Rough figures, taken from calculations and perturbed at random

1. 3C-SiC, migration of the zirconium interstitial, q=+2: approximate HSE06 (remark: If the spin changes on the way, to 2 unpaired electrons, the barrier in r2SCAN could be as low as 1.84 eV) migration barrier (in all three dimensions) 2.19 eV
2. rutile GeO2 (P42/mnm), Al on Ge's site next to Al on Ge's site: approximate HSE06 transition level below conduction band (-1/-2) 2.25 eV
3. bixbyite In2O3, complex formed by oxygen-site carbon and indium-site tungsten: approximate HSE06 (remark: C_O–W_In(+6) has rearranged away from the named sites; the host may rearrange around C_O–W_In(+6); C_O–W_In(+6) may not be converged; the host may rearrange around C_O(+4); a level of C_O–W_In may be missing) binding energy (positive if they attract) (C_O(+4) + W_In(+3) + e⁻ → C_O–W_In(+6)) -2.09 eV
4. MgO (Fm-3m), N on O's site next to interstitial H: approximate HSE06 (remark: N_O–H_i(+4) may not be converged) transition level above valence band (+4/+1) -0.21 eV
5. zinc-blende GaAs, complex formed by gallium-site beryllium and arsenic-site sulfur: approximate HSE06 binding energy (positive if they attract) (Be_Ga(-1) + S_As(+1) → Be_Ga–S_As(0)) 0.31 eV
6. antiferrodistortive SrTiO3, oxygen–strontium divacancy: approximate HSE06 (remark: sensitive to the host's soft mode; the perfect host can distort, which the reference lacks) binding energy (positive if they attract) (v_O(+2) + v_Sr(-2) → v_O–v_Sr(0)) -0.05 eV
7. monoclinic HfO2 (P21/c), Ca on Hf's site next to La on Hf's site: approximate HSE06 binding energy (positive if they attract) (Fermi level at the conduction band's bottom) -0.23 eV
8. C (No. 227), complex formed by substitutional arsenic and substitutional silicon: approximate HSE06 binding energy (positive if they attract) (As_C(+1) + Si_C(0) → As_C–Si_C(+1)) -1.9 eV
9. hexagonal GaN, complex formed by nitrogen-site arsenic and nitrogen-site oxygen: approximate HSE06 binding energy (positive if they attract) (between neutral defects) -0.02 eV
10. zinc-blende AlAs, migration of the ruthenium interstitial, q=0, unpaired electrons: 2: approximate r2SCAN migration barrier (in all three dimensions) 1.63 eV
11. monoclinic ZrO2, complex formed by oxygen-site nitrogen and oxygen-site nitrogen: approximate HSE06 transition level above valence band (+4/+3) 1.35 eV
12. β-Ga2O3 (C2/m), Al on Ga's site next to interstitial Ga: approximate HSE06 binding energy (positive if they attract) (Al_Ga(0) + Ga_i(+1) → Al_Ga–Ga_i(+1)) -0.08 eV
13. sinoite (Si2N2O), complex formed by silicon-site boron and a missing nitrogen atom: approximate HSE06 (remark: B_Si–v_N can rearrange into a lower defect; v_N(0) can rearrange into a lower defect; v_N can rearrange into a lower defect) binding energy (positive if they attract) (Fermi level at mid-gap) 3.12 eV
14. wurtzite ZnO (P63mc), Ag on Zn's site next to Na on Zn's site: approximate HSE06 (remark: a level of Na_Zn may be missing) binding energy (positive if they attract) (Ag_Zn(+1) + Na_Zn(-1) → Ag_Zn–Na_Zn(0)) 0.64 eV
15. diamond cubic Si, complex formed by substitutional platinum and substitutional tin: approximate HSE06 transition level above valence band (+2/+1) 0.39 eV
16. hexagonal La2O3 (P-3m1), Hf on La's site next to Hf on La's site: approximate HSE06 transition level above valence band (+2/0) 5.11 eV
17. C54 TiSi2, migration of the carbon interstitial: approximate r2SCAN migration barrier (along [1 0 0]) 0.52 eV
18. rutile SnO2, migration of the argon interstitial, q=0: approximate r2SCAN migration barrier (along [0 0 1]) 0.06 eV
19. α-quartz SiO2 (P3221), F on O's site next to a vacancy of Si: approximate HSE06 (remark: F_O–v_Si(-3) may not be converged; the host may rearrange around v_Si(-2)) binding energy (positive if they attract) (F_O(-1) + v_Si(-2) → F_O–v_Si(-3)) 5.92 eV
20. theta-Al2O3, complex formed by oxygen-site fluorine and aluminum-site hafnium: approximate HSE06 binding energy (positive if they attract) (Fermi level at mid-gap) -1 eV
21. ordered Hf0.5Zr0.5O2 (No. 7), complex formed by hafnium-site lanthanum and oxygen-site nitrogen, ordered alloy phase: approximate HSE06 transition level above valence band (0/-2) 2.96 eV
22. cubic Y2O3, complex formed by yttrium-site silicon and yttrium-site silicon: approximate HSE06 (remark: the host may rearrange around Si_Y–Si_Y(+4)) transition level above valence band (+4/+3) 0.22 eV
23. 2H-WSe2 (P63/mmc), N on Se's site next to N on Se's site: approximate HSE06 (remark: N_Se–N_Se(-1) has its parts in two layers) transition level above valence band (0/-1) 0.56 eV
24. zinc-blende Si0.5Ge0.5, complex formed by silicon-site arsenic and the fluorine interstitial, ordered alloy phase: approximate HSE06 (remark: As_Si–F_i(+2) can rearrange into a lower defect) transition level above valence band (+2/0) -0.23 eV